These calculated values have been blurred a little, so none is exact

HfO2 [Pca21], one C atom in place of a host O atom and Y substituting for Hf side by side by approximate HSE06 => transition level above valence band (0/-1) 3.16 eV